Estimated by a model fitted to DFT

Task: estimate the ML-estimated DFT-HSE06 result for a pair made of a chlorine atom occupying an oxygen lattice site and a zinc atom occupying a germanium lattice site in rutile GeO2 (remark: shallow levels aren't counted).
Answer: transition level ε(0/+) measured down from the CBM 3.23 eV

Task: estimate the estimated DFT-HSE06 result for a pair made of a titanium atom occupying a lanthanum lattice site and an yttrium atom occupying a lanthanum lattice site in A-La2O3 (remark: shallow levels aren't counted).
Answer: transition level ε(0/+) measured down from the CBM 1.4 eV

Task: estimate the estimated DFT-HSE06 result for Sb on Zr's site next to interstitial Fe in HfZrO4 in Pc (an ordered alloy) (remark: shallow levels aren't counted).
Answer: transition level ε(2-/-) measured down from the CBM 0.35 eV

Task: estimate the estimated DFT-HSE06 result for a pair made of a nitrogen atom occupying an oxygen lattice site and a tellurium atom occupying an oxygen lattice site in monoclinic HfO2 (remark: shallow levels aren't counted).
Answer: transition level ε(3+/5+) measured down from the CBM 4.52 eV

Q: What does estimated DFT-HSE06 give for a pair made of a boron atom occupying an yttrium lattice site and a phosphorus atom occupying an yttrium lattice site in bixbyite Y2O3 (remark: shallow levels aren't counted)?
A: The transition level ε(2+/3+) measured down from the CBM is 5.03 eV.

Task: estimate the ML-predicted DFT-HSE06 result for a pair made of a gallium atom occupying a molybdenum lattice site and a tin atom occupying a molybdenum lattice site in 2H-MoS2 (remark: shallow levels aren't counted).
Answer: transition level ε(2-/-) measured down from the CBM 0.93 eV

Q: What does surrogate DFT-HSE06 give for a pair made of an indium atom occupying a gallium lattice site and a manganese interstitial in wurtzite GaN in P6_3mc (remark: shallow levels aren't counted)?
A: The transition level ε(+/2+) measured down from the CBM is 1.59 eV.

Q: What does surrogate DFT-HSE06 give for a pair made of a boron antisite on the nitrogen site and a niobium atom occupying a boron lattice site in h-BN in P6_3/mmc (remark: shallow levels aren't counted)?
A: The transition level ε(-/0) measured down from the CBM is 1.54 eV.

Q: What does estimated DFT-HSE06 give for Y on Ga's site next to interstitial Cr in InGaZnO4 in P2/m (an ordered alloy) (remark: shallow levels aren't counted)?
A: The transition level ε(0/+) measured down from the CBM is 0.21 eV.

Task: estimate the estimated DFT-HSE06 result for a pair made of a missing gallium atom and a missing gallium atom in zincblende GaP (remark: shallow levels aren't counted).
Answer: transition level ε(3-/2-) measured down from the CBM 0.89 eV

Task: estimate the ML-estimated DFT-HSE06 result for a pair made of a germanium atom occupying a lanthanum lattice site and a missing lanthanum atom in rhombohedral AlLaO3 in R-3c (remark: shallow levels aren't counted).
Answer: transition level ε(-/0) measured down from the CBM 4.75 eV